A fitted model's guesses

When a film of MgAs4(101) [P41212] on MgAl2C2(0001) [P-3m1] is calculated with ML-r²SCAN+rVV10 with HSE06 band edges, the band offset VBM(MgAs4) − VBM(MgAl2C2) is -0.05 eV.
We ran ML-r²SCAN on Fe5Pd2Pt [P42/mmc] and found that its Drude plasma frequency is 5.71 eV.
We ran ML-r²SCAN on crystalline HfCuN2/a-ZrO2 (remark: a learned potential made the glass; this method failed a lab check) and found that its Φm,eff is 4.06 eV.
When the CaTixGe1−xO3 (x = 0.75)/NaSbO3 interface (substrate: PbHf0.25Sn0.75O3(001)) is calculated with an ML model of a dielectric-dependent hybrid + SOC (remark: this method failed a lab check), the band offset CBM(NaSbO3) − CBM(CaTi0.75Ge0.25O3) is -1.69 eV.
We ran ML-r²SCAN with HSE06's shift on non-crystalline SiO2–Nb2O5 (78 mol% SiO2, 22 mol% Nb2O5) (remark: a learned potential made the glass; this method failed a lab check) and found that its estimated optical gap E_opt from Tauc extrapolation is 4.75 eV.
When Si2HPd3Cl10 [P1] is calculated with ML-r²SCAN, averaged at 300 K, over all directions, the direction-averaged hole mass is 10.2 m_e.
We ran ML-HSE06 + SOC on In0.3125Al0.6875As/Hg0.1875Cd0.8125S on GaSb(001) (remark: this method failed a lab check) and found that its band offset CBM(Hg0.1875Cd0.8125S) − CBM(In0.3125Al0.6875As) is -0.76 eV.
When the La2Si2O7(011) [P21/c]/YGe(111) [Cmcm] interface is calculated with ML-r²SCAN+rVV10 (remark: this method failed a lab check), the work of separation W_sep is 1.00 J m-2.
When Cs2As2S6 [Immm] is calculated with ML-HSE06, the electronic part of the relative permittivity (εel) is 3.81.
We ran ML-r²SCAN on the (110) surface of CuRhTe4 [P21/c] and found that its WF is 4.96 eV.
We ran ML-r²SCAN with HSE06's shift on Si0.22Sb0.39Te0.08Se0.31 glass (remark: a learned potential made the glass; this method failed a lab check) and found that its estimated optical gap E_opt from Tauc extrapolation is 0.71 eV.
We ran ML-r²SCAN+rVV10 on Y3Ni4Os7(110) surface [C2/m] and found that its WF is 3.69 eV.